LaKTe₂ (lanthanum potassium telluride) (P4̄2₁m), tellurium vacancy (V(Te)) / an ML model of the study of a defect (r2SCAN+rVV10, against HSE06's band edges) (remark: further charges may be stable) / energy of formation of the defect with the Fermi energy at the gap centre, in the growth limit that favours it 0.52 eV
MnCo₃B₄ (manganese cobalt boride) (P2₁/m), (101) facet / ML-LDA / vacuum work function 5.16 eV
Ti₈BTe₁₈W₃Se₆ (P4̄m2) / ML-r2SCAN+rVV10 / plasma energy 1.22 eV
CsTlRe₂O₈ (cesium thallium rhenium oxide) (P2₁), (110) facet / ML-r²SCAN / surface energy γ 0.12 J m⁻²
P63/mmc BN(0001) on P-3m1 SrZn2P2(10-11), fit 2 / ML-r2SCAN+rVV10 with HSE06 band edges / valence band offset of BN with respect to SrZn₂P₂ -3.12 eV
ZrN(100)–1L HfS₂ interface / ML-r2SCAN+rVV10 with HSE06 band edges (remark: this method failed a lab check) / ΦBn 0.22 eV
FeMo(BO₃)₂ (R3̄), boron vacancy (V(B)) / ML-HSE06 (remark: further charges may be stable) / (0/-1) acceptor level above the valence band 1.54 eV
amorphous Ti₀.₇Dy₀.₃O₁.₈₅/GaN insulator-semiconductor interface / ML-r2SCAN with hybrid band edges (remark: a learned potential made the glass; this method failed a lab check; 4f levels left out) / ΔEc (Ti₀.₇Dy₀.₃O₁.₈₅ relative to GaN) 0.83 eV
Sc₂V₃In₄Te₉ (scandium vanadium indium telluride) (Amm2) / ML-r²SCAN / formation enthalpy -0.68 eV atom⁻¹
TiCo₂Pt intermetallic (P4/mmm), (111) facet / ML-RPBE / RPBE adsorption energy of O -0.91 eV
tetragonal PbTiO₃(100)/GdOF(0001) [P6₃/mmc] junction / ML-r2SCAN+rVV10 with HSE06 band edges (remark: 4f levels left out) / valence band offset of PbTiO₃ with respect to GdOF 1.07 eV
ThFe₂B₂ (thorium iron boride) (I4/mmm), (110) facet / ML-r²SCAN / vacuum work function 3.38 eV
MnGa₂S₄ (manganese gallium sulfide) (P3̄m1) / ML-r2SCAN+rVV10 and PBEsol+U / static k value 10.1
Na₇LiPbO₆ (sodium lithium lead oxide) (Pmn2₁) / ML-r²SCAN / hole eff. mass 11.5 mₑ
CuAsSe3F6 (C2/m) / ML-r2SCAN and r2SCAN+rVV10 / high-frequency dielectric constant 3.84
Ra₂Si₃O₈ (P2/m) / ML-r²SCAN / predicted band-gap energy 4.80 eV
Mo₃Mn intermetallic (Pm3̄n) / ML-r²SCAN / predicted band-gap energy 0.00 eV
melt-quenched amorphous Hf–Si–Ba–Al–O (16 at.% Hf, 10.2 at.% Si, 8 at.% Ba, 2.2 at.% Al and 63.6 at.% O) / ML-r2SCAN with HSE06's shift (remark: a learned potential made the glass; this method failed a lab check) / predicted Tauc gap 5.84 eV
K₂S₃(110)/NdN(100) junction / ML-r2SCAN+rVV10 (remark: this method failed a lab check) / work of interfacial separation 0.42 J m⁻²
NaEr(SeO4)2 (P21/m), at 300 K / ML-r²SCAN / isotopically pure κph 1.48 W/mK
In₀.₁₂₅Ga₀.₈₇₅As₀.₀₆₂₅Sb₀.₉₃₇₅/CdS (substrate: InAs(001)) / ML-HSE06 + spin-orbit coupling (remark: this method failed a lab check) / valence band offset of In₀.₁₂₅Ga₀.₈₇₅As₀.₀₆₂₅Sb₀.₉₃₇₅ with respect to CdS 1.81 eV
InAs/In₀.₃₁₂₅Al₀.₃₇₅Ga₀.₃₁₂₅As (substrate: GaSb(001)) / ML-HSE06 + spin-orbit coupling (remark: this method failed a lab check) / conduction band offset of In₀.₃₁₂₅Al₀.₃₇₅Ga₀.₃₁₂₅As with respect to InAs 0.48 eV
Hf₆NiGa₂ intermetallic (P6̄2m), (112̄0) facet / an ML model of the study of adsorption in HSE06+D4 (starting from r2SCAN+rVV10's structures) / energy change on oxygen adsorption using the HSE06 hybrid functional with Grimme's D4 dispersion -3.69 eV
Li4Al8Ta3VN16 (P21), (10-1) surface / ML-r²SCAN / E_vac − E_VBM 4.71 eV
melt-quenched amorphous Hf–Si–Zr–O (23.7 at.% Hf, 5.3 at.% Si, 4.3 at.% Zr and 66.7 at.% O) / ML-r2SCAN+rVV10 (remark: a learned potential made the glass) / Young's modulus of elasticity 134 GPa
MnC3 (Pm-3m) / ML-r²SCAN / mean linear CTE at 300 K 10.5 ×10⁻⁶ K⁻¹
Al₄Ge₃ (aluminum germanide) (R3̄m), (101̄1) facet / ML-RPBE / RPBE adsorption energy of N -0.06 eV
InPt gate electrode on amorphous ZrO₂ / ML-r²SCAN (remark: a learned potential made the glass; this method failed a lab check) / effective work function 4.19 eV
InGd₁₆Mg₇O₄₈ (indium gadolinium magnesium oxide) (Fmmm) / ML-PBEsol / compression modulus 134 GPa
Ca₂GeO₄(010) with a V₂AlC(0001) overlayer, lattice match 2 / ML-r2SCAN+rVV10 with HSE06 band edges (remark: this method failed a lab check) / ΦBn 0.65 eV
Ti (P63/mmc), dilute W solute / ML-r²SCAN / ΔH_sol (elemental solute reference) 0.75 eV
YAs/ZnO(0001) interface / ML-r²SCAN / γ_int -1.70 J m⁻²